{"formula": "Cu₃F₈", "sg": "P2₁/c", "case": "(001) surface plane, from the bulk band edges", "xc": "ML-HSE06", "ionization potential [eV]": 10.55}
{"formula": "SrIn₂ScBr₆", "sg": "C2/m", "xc": "ML-r²SCAN+rVV10", "formation energy per atom [eV per atom]": -1.53}
{"formula": "Ag₂GeTe₃", "sg": "Imm2", "xc": "ML-PBEsol with spin–orbit coupling", "intrinsic resistivity at 300 K [μΩ cm]": 78}
{"formula": "VFe₅Al₂", "sg": "I4/mmm", "case": "(102) surface plane", "xc": "ML-r2SCAN", "work function Φ [eV]": 4.28}
{"formula": "non-crystalline (Ga₀.₈₄In₀.₁₆)₂O₃", "xc": "ML-r²SCAN with HSE06's shift", "remark": "a learned potential made the glass; this method failed a lab check", "estimated optical band gap (Tauc) [eV]": 2.99}
{"formula": "Zr(0001) on a ZnTiO₃(101̄4) (ilmenite structure) substrate", "xc": "ML-r²SCAN+rVV10", "remark": "this method failed a lab check", "work of separation W_sep [J m⁻²]": 3.06}
{"formula": "La₃SbN", "sg": "Cmmm", "case": "(151) surface plane", "xc": "ML-r2SCAN", "work function Φ [eV]": 2.59}
{"formula": "orthorhombic GeSe(100) contacted by fcc Pt(111)", "xc": "ML-r²SCAN+rVV10 with HSE06 band edges", "remark": "this method failed a lab check", "electron Schottky barrier [eV]": 0.61}
{"formula": "Ca₃NbO₆", "sg": "P2₁/c", "case": "(101̄) surface plane", "xc": "ML-r2SCAN", "γ_surf [J m⁻²]": 0.81}
{"formula": "IrPS", "sg": "P2₁3", "case": "(111) surface plane, from the bulk band edges", "xc": "ML-r2SCAN", "ionization potential [eV]": 6.34}
{"formula": "Cu₂CdSiS₄", "sg": "I4̄2m", "case": "Ga_{Si}", "xc": "ML-HSE06", "remark": "further charges may be stable", "acceptor level (0/−) above E_v [eV]": 0.14}
{"formula": "SrCdCuTe3", "sg": "Cmcm", "xc": "ML-r²SCAN+rVV10", "ω_p [eV]": 2.14}
{"formula": "CeTaIn₂Sn₂", "sg": "Pmn2₁", "xc": "ML-HSE06", "estimated E_g [eV]": 0.00}
{"formula": "Co(0001) on an Al₂SiO₅(101) (andalusite structure) substrate", "xc": "ML-r²SCAN+rVV10", "remark": "this method failed a lab check", "work of separation W_sep [J m⁻²]": 0.93}
{"formula": "amorphous Ga27As16Si12Se45", "xc": "ML-HSE06", "remark": "a learned potential made the glass", "estimated electronic gap not counting tail states [eV]": 2.37}
{"formula": "MgZn₂Se₃", "sg": "Cmc2₁", "xc": "ML-DD-RSH-CAM with spin-orbit coupling", "estimated E_g [eV]": 3.49}